Ta5As4 on AlGaN2(10-10) by ML-r2SCAN with HSE06 band edges (remark: this method failed a lab check) -> electron barrier 1.70 eV
film of HfZn₂ on Si(111) by ML-r2SCAN with HSE06 band edges (remark: this method failed a lab check) -> electron barrier 0.37 eV